{"compound": "hexagonal Pt2Pd3Ni3ZnZr3", "space_group": "P-6m2", "method": "ML-DFT (r2SCAN)", "elastic modulus [GPa]": 191}
{"compound": "orthorhombic Ni3Ga2O6", "space_group": "Pnnm", "method": "ML-r2SCAN+U", "cell volume per atom [Å³/atom]": 9.77}
{"compound": "monoclinic RuUO4", "space_group": "C2", "method": "ML-r2SCAN+U", "site magnetic moment (max.) [Bohr magnetons]": 0.86}
{"compound": "orthorhombic Pb9Zr6Ca4O34(120) surface", "space_group": "Pmn21", "method": "ML-DFT (r2SCAN)", "occupied surface-state level above the bulk VBM [eV]": 0.381}